Surrogate-model predictions

Within surrogate r2SCAN+rVV10, a film of monoclinic TaTe2(20-1) on cubic KHgF3(110) (remark: this method failed a lab check: work of separation) is found to have a work of separation of 0.4 J/m².
Within surrogate r2SCAN+rVV10, the TaSi2(0001)/Fe(110) interface (remark: this method has passed no lab check, and failed one on pairs that react) is found to have a work of separation of 4.79 J/m².
Within surrogate r2SCAN+rVV10, a film of C11b TaNi2(110) on D0a Cu3Al(100) is found to have a work of separation of 4.08 J/m².
Within surrogate r2SCAN+rVV10, P6322 Ni3N(0001) on P42/mnm RuO2(101) is found to have a work of separation of 2.9 J/m².
Within surrogate r2SCAN+rVV10, a film of B2 NdCd(111) on CuAu-I-type MnPt(110) is found to have a work of separation of 2.89 J/m².
Pm-3n W(100) on Pnma Ru4Si3(001) was studied in surrogate r2SCAN+rVV10, where its work of separation equals 5.22 J/m².
Within surrogate r2SCAN+rVV10, Fm-3m Au(100) on P63/mmc BN(0001) (remark: this method failed a lab check: work of separation) is found to have a work of separation of 0.5 J/m².
Within surrogate r2SCAN+rVV10, I4/mmm VNi3(001) on P-3m1 Rb2PtC2(10-10) (remark: this method failed a lab check: work of separation) is found to have a work of separation of 0.58 J/m².
I4/mcm Ta5Si3(211) on Fm-3m RbBr(100) was studied in surrogate r2SCAN+rVV10 (remark: this method failed a lab check: work of separation), where its work of separation equals 0.48 J/m².
the Mo5Si3(101)/V(110) interface was studied in surrogate r2SCAN+rVV10 (remark: this method has passed no lab check, and failed one on pairs that react), where its work of separation equals 5.16 J/m².
a film of cubic AuZn(110) on MgCu2-type HfMo2(100) was studied in surrogate r2SCAN+rVV10, where its work of separation equals 3.77 J/m².
a film of rutile-type IrO2(110) on TaN(11-20) [P-62m] was studied in surrogate r2SCAN+rVV10, where its work of separation equals 1.9 J/m².
Within surrogate r2SCAN+rVV10, a film of tetragonal MnAl(201) on cubic Nb3Pt(100) is found to have a work of separation of 3.91 J/m².
Within surrogate r2SCAN+rVV10, a film of tetragonal NbRu(111) on hexagonal WC(11-20) is found to have a work of separation of 4.9 J/m².
Within surrogate r2SCAN+rVV10, a film of hexagonal SrPd5(0001) on body-centered cubic Ta(100) is found to have a work of separation of 4.91 J/m².
a film of orthorhombic BaZnF4(010) on tetragonal BaTiO3(110) was studied in surrogate r2SCAN+rVV10, where its work of separation equals 0.99 J/m².
a film of MAX-phase V2GaC(10-10) on tetragonal CoPt(100) was studied in surrogate r2SCAN+rVV10, where its work of separation equals 3.14 J/m².
a film of β-Mn-type Mo3Al2C(100) on tetragonal Sn(100) was studied in surrogate r2SCAN+rVV10, where its work of separation equals 2.35 J/m².
Within surrogate r2SCAN+rVV10, a film of body-centered cubic Ta(100) on cubic HfW2(100) is found to have a work of separation of 5.56 J/m².
a film of hexagonal TiB2(10-12) on orthorhombic CaAg(010) was studied in surrogate r2SCAN+rVV10, where its work of separation equals 2.26 J/m².
Within surrogate r2SCAN+rVV10, a film of cubic MgAu(110) on face-centered cubic Pb(111) is found to have a work of separation of 1.28 J/m².
Within surrogate r2SCAN+rVV10, a film of tetragonal ThOTe(001) on hexagonal MoSe2(0001) is found to have a work of separation of 0.29 J/m².
a film of tetragonal WSi2(001) on hexagonal WN(0001) was studied in surrogate r2SCAN+rVV10, where its work of separation equals 4.86 J/m².
Within surrogate r2SCAN+rVV10, a film of CsCl-type TiRe(111) on tetragonal Zr2Ni(110) is found to have a work of separation of 4.67 J/m².
Im-3m Fe(111) on Pnnm InS(010) was studied in surrogate r2SCAN+rVV10 (remark: this method failed a lab check: work of separation), where its work of separation equals 2.51 J/m².
Within surrogate r2SCAN+rVV10, a film of orthorhombic CuSe2(010) on ferroelectric orthorhombic HfO2(210) (remark: this method failed a lab check: work of separation) is found to have a work of separation of 0.69 J/m².
Within surrogate r2SCAN+rVV10, a film of cubic ZnTe(110) on orthorhombic Sr3GeO(100) is found to have a work of separation of 1 J/m².
a film of half-Heusler YPtSb(100) on MoSi2-type OsAl2(101) was studied in surrogate r2SCAN+rVV10, where its work of separation equals 2.79 J/m².
a film of orthorhombic BaPd(010) on hexagonal SrAgP(0001) was studied in surrogate r2SCAN+rVV10 (remark: this method failed a lab check: work of separation), where its work of separation equals 1.03 J/m².
Within surrogate r2SCAN+rVV10, a film of tetragonal Cu2S(101) on cubic BaSnO3(100) is found to have a work of separation of 0.85 J/m².
Pbam Ru5Si3(010) on Pm-3m HoMg(100) was studied in surrogate r2SCAN+rVV10, where its work of separation equals 3.78 J/m².
P-3m1 CaZn2P2(10-11) on P63mc AlN(10-10) was studied in surrogate r2SCAN+rVV10, where its work of separation equals 1.22 J/m².